Output of a DFT surrogate for known or invented materials (not calculations):

We ran ML-DFT (r2SCAN) on a (100) slab of cubic CeCaKSbO6 (space group #216) and found that its VBM depth below vacuum is 4.71 eV.